Learned estimates of DFT results for materials that may not exist (not first-principles results)

TiMn$_2$Co (P4/mmm) was studied in ML-r2SCAN meta-GGA, where its spectral position of the reflectivity minimum equals 490 nm.